Rough figures, taken from calculations and perturbed at random

α-Al2O3 in R-3c, nearest-neighbour configuration of Y on the Al sublattice and O at an interstitial site | approximate HSE06 | binding energy evaluated at mid-gap: 0.75 eV
wurtzite ZnO, Si on Zn's site next to a vacancy of O | approximate HSE06 | charge-conserving binding energy for Si_Zn(+2) + v_O(0) → Si_Zn–v_O(+2): -1.33 eV
wurtzite BeO, vacant oxygen site beside an oxygen vacancy | approximate HSE06 (remark: v_O–v_O(+4) may not be converged) | thermodynamic +4/+2 level above the valence band: 3.19 eV
silicon, Cl at an interstitial site adjacent to Ge at a site normally held by Si | approximate HSE06 | stabilization energy of the pair in Ge_Si(0) + Cl_i(0) → Ge_Si–Cl_i(0): -0.04 eV
monoclinic HfO2, substitutional Sn on the Hf site adjacent to In on the Hf sublattice | approximate HSE06 | ε(0/-1) referenced to the valence band edge: 0.68 eV
wurtzite GaN, complex of Mn in place of one Ga atom and a vacancy on the Ga site | approximate HSE06 | pair binding energy (Mn_Ga(+1) + v_Ga(+1) → Mn_Ga–v_Ga(+2)): 0.43 eV
2H-AlN, Ge on the Al sublattice immediately neighbouring the Ca_Al substitutional defect | approximate HSE06 | E_B (neutral): 4.79 eV
zinc-blende SiGe in F-43m, B on Si's site next to a vacancy of Si, an ordered alloy | approximate HSE06 (remark: B_Si–v_Si can rearrange into a lower defect) | -1/-2 thermodynamic level (from VBM): 0.43 eV
β-Si3N4, P on Si's site next to Si on N's site | approximate HSE06 (remark: some electrons of P_Si–Si_N(-4) may be the host's own; P_Si–Si_N(-4) may not be converged; P_Si–Si_N can rearrange into a lower defect; the host may rearrange around P_Si–Si_N(-4); some electrons of P_Si(-3) may be the host's own) | association energy for P_Si(-3) + Si_N(-1) → P_Si–Si_N(-4): 2.65 eV
rock-salt MgO, Al_Mg-V_Mg pair | approximate HSE06 | binding energy at E_F = mid-gap: 1.3 eV
bixbyite Y2O3, nearest-neighbor pair of the O vacancy and Si substituting for Y | approximate HSE06 | E(+2/+1) − E_VBM: 4.05 eV
SiO2 in P3221, interstitial S atom in charge state 0, α-quartz | approximate r2SCAN | rate-limiting migration barrier (along [0 0 1]): 0.93 eV
rhombohedral perovskite LaAlO3, complex of a vacancy on the La sublattice and Hf at a site normally held by Al at nearest-neighbour separation | approximate HSE06 | complex binding energy, Hf_Al(+1) + v_La(-3) → Hf_Al–v_La(-2): 0.95 eV
rhombohedral LiTaO3, interstitially diffusing Hf, q = +4 | approximate HSE06 | kinetic barrier to long-range diffusion (within the (0 0 1) plane): 4.52 eV
CaF2 in Fm-3m, vacancy-mediated Si_Ca (V_Ca partner) [0], fluorite-type | approximate HSE06 | long-range migration barrier (in all three dimensions): 1.44 eV
zinc-blende ZnSe, first-neighbour pair formed by a single Al atom replacing Zn and substitutional In on the Zn site | approximate HSE06 | binding energy (positive if they attract) (Al_Zn(+1) + In_Zn(+1) → Al_Zn–In_Zn(+2)): -0.58 eV
monoclinic ZrO2 in P21/c, first-neighbour pair formed by Si substituting for Zr and the Mg_Zr substitutional defect | approximate HSE06 (remark: the host may rearrange around Mg_Zr–Si_Zr(0)) | neutral binding energy: 1.01 eV
4H-SiC, Mg on Si's site | approximate HSE06 | +1/0 thermodynamic level (from VBM): 0.39 eV
La2O3 in P-3m1, interstitial Si carrying total charge 0, hexagonal | approximate r2SCAN | migration barrier (within the (0 0 1) plane): 1.34 eV
2H-MoS2 in P63/mmc, one F atom in place of a host S atom and a single F atom replacing S side by side | approximate HSE06 | equilibrium binding energy at mid-gap: 0.77 eV
fcc Pt, Ni on Pt moving with a neighbouring V_Pt | approximate r2SCAN | hopping barrier for long-range diffusion (in all three dimensions): 1.07 eV
YOF in R-3m, mobile interstitial Sn carrying total charge +4, rhombohedral | approximate r2SCAN (remark: The r2SCAN search in the smaller supercell gave a path whose top lies 0.7 eV above this path's highest saddle in that same cell; In r2SCAN a form with the displaced host atom further from the guest, or the host further rearranged, lies up to 0.1 eV below the lowest compact form; In r2SCAN the search met a form with two or more host atoms on other elements' sites, 3.7 eV under the path's top; The r2SCAN search in 96 sites also met a path whose top is at only about 2.3 eV; The lowest form's or the saddle's largest moves, in the smaller cell and then in HSE06, add up to over 0.8 Å, so HSE06's value is less sure) | migration barrier (within the (0 0 1) plane): 2.75 eV
cubic BN, Be_B-C_N pair | approximate HSE06 | binding energy for all-neutral constituents: 1.52 eV
InGaAs2 in P-4m2, C migration by the interstitial mechanism, ordered zinc-blende, charge +2 | approximate HSE06 | activation energy for migration (within the (0 0 1) plane): 0.65 eV